1. Al0.42Si0.32P0.26O1.92 glass: ML-r²SCAN with HSE06's shift (remark: a learned potential made the glass; this method failed a lab check) estimated optical gap E_opt from Tauc extrapolation 6.9 eV
2. Y0.45Ta0.31Hf0.24O1.93 glass: ML-r²SCAN with HSE06's shift (remark: a learned potential made the glass; this method failed a lab check) estimated optical gap E_opt from Tauc extrapolation 5.0 eV
3. silicon tellurium boron oxynitride glass (Si0.51Te0.32B0.17O1.369N0.364): ML-r²SCAN with HSE06's shift (remark: a learned potential made the glass; this method failed a lab check) estimated optical gap E_opt from Tauc extrapolation 3.5 eV
4. In0.48Nb0.24Zr0.16Si0.12O1.88 glass: ML-r²SCAN with HSE06's shift (remark: a learned potential made the glass; this method failed a lab check) estimated optical gap E_opt from Tauc extrapolation 4.0 eV
5. amorphous Ge28Sb5B7Se60: ML-r²SCAN with HSE06's shift (remark: a learned potential made the glass; this method failed a lab check) estimated optical gap E_opt from Tauc extrapolation 1.5 eV
6. Ge0.85Ta0.15Ox glass: ML-r²SCAN with HSE06's shift (remark: a learned potential made the glass; this method failed a lab check) estimated optical gap E_opt from Tauc extrapolation 5.1 eV
7. Se0.35S0.32Ge0.27P0.06 glass: ML-r²SCAN with HSE06's shift (remark: a learned potential made the glass; this method failed a lab check) estimated optical gap E_opt from Tauc extrapolation 1.9 eV
8. hafnium yttrium oxynitride glass (Hf0.5Y0.5O0.447N0.868): ML-r²SCAN with HSE06's shift (remark: a learned potential made the glass; this method failed a lab check) estimated optical gap E_opt from Tauc extrapolation 3.0 eV
9. Se0.53Ag0.27Si0.2 glass: ML-r²SCAN with HSE06's shift (remark: a learned potential made the glass; this method failed a lab check) estimated optical gap E_opt from Tauc extrapolation 1.6 eV
10. In0.68Zn0.17W0.15O1.64 glass: ML-r²SCAN with HSE06's shift (remark: a learned potential made the glass; this method failed a lab check) estimated optical gap E_opt from Tauc extrapolation 3.0 eV
11. Al0.82W0.18Ox glass: ML-r²SCAN with HSE06's shift (remark: a learned potential made the glass; this method failed a lab check) estimated optical gap E_opt from Tauc extrapolation 4.3 eV
12. silicon niobium scandium oxynitride glass (Si0.41Nb0.36Sc0.23O1.451N0.409): ML-r²SCAN with HSE06's shift (remark: a learned potential made the glass; this method failed a lab check) estimated optical gap E_opt from Tauc extrapolation 3.7 eV